Estimated by a model fitted to DFT

3C-silicon carbide, Cl_{C}–Pt_{C} center
functional: estimated HSE06
remark: shallow levels aren't counted
E(3+/2+) - E_VBM: 0.76 eV

baddeleyite-type hafnia, N_{O}–Sc_{Hf} center
functional: ML-predicted HSE06
E_b for n-type limit, E_F = E_c (positive means attraction): -0.4 eV